Calculated results with some random noise added

{"formula": "beta-Ga2O3", "case": "substitutional sulfur on the oxygen site", "xc": "approximate HSE06", "remark": "S_O(+4) may not be converged; the host may rearrange around S_O(+4)", "(4+/2+) transition level above the valence band [eV]": 1.17}